Machine-learning estimates, not calculations

estimated r2SCAN+rVV10 run on P42/mnm ZnF2(100) on I41/amd HfSiO4(110) finished: work of interfacial separation = 2.06 J/m2